Every entry in this file is a machine-learned estimate of what the listed functional would return, not a calculated or measured result. Some random noise has been added.

Estimated r2SCAN predicts the relaxed work of separation (cost per unit area of detaching the film, with the impurity on the more favourable face) for the Au(111)/Pd-ended PdCoO2(0001) (delafossite structure) interface with 8.3 atoms/nm² of Cl (remark: not checked against measurements) to be 0.3 J/m².
For the defect-pair binding energy for a defect pair in Si3N4 (P63/m) with one Br atom in place of a host N atom next to a single Ag interstitial (remark: all defects neutral), the estimated HSE06 value is 0.1 eV.
With exchange and correlation described by estimated HSE06, the capture energy (drop in energy on adding one neutral interstitial to the neutral cluster) for Si containing the C_i defect attached to the dopant-decorated vacancy Sb2V is 3.97 eV.
In the estimated HSE06 description of zinc-blende BAs containing the Mn_i defect and one Ru atom in an interstitial position as nearest neighbours, the pair dissociation energy (energy needed to split the neutral pair into isolated neutral defects) is 1.5 eV.
As for the Ti interstitial as a nearest neighbour of substitutional F on the N site in wurtzite GaN (remark: all defects neutral), the pair binding energy with estimated HSE06 comes out at about 0.8 eV.
The short answer is that the estimated HSE06 pair binding energy for GaSb containing W on the Ga sublattice and a single Hf interstitial as nearest neighbours (remark: all defects neutral) is 1.4 eV.
System: Be occupying one Si site adjacent to S at an interstitial site in SiGe, ordered as zinc blende (the real alloy is random) (remark: all defects neutral); functional: estimated HSE06; defect-defect binding energy: about 2.0 eV.
Estimated HSE06 predicts the association energy (energy released on pairing, with all species neutral) for P occupying one Al site immediately neighbouring the Si-on-O substitution in Al2O3 (R-3c) to be 5.9 eV.
In estimated r2SCAN+rVV10, the interfacial work of separation (both surfaces relaxed, impurity retained by the one that binds it more strongly) associated with Al-ended γ-LiAlO2-type LiAlO2(101) coated with Pd(111), with 13.2 atoms/nm² of C at the boundary (remark: this method failed a lab check: a work of adhesion's change between two substrates) is about 0.7 J/m².
For the Si-on-Se substitution and an interstitial Cu atom on neighbouring sites in bulk 2H-WSe2, the pairing energy (isolated neutral defects minus neutral pair, positive if bound) at the estimated HSE06 level of theory is 1.59 eV.
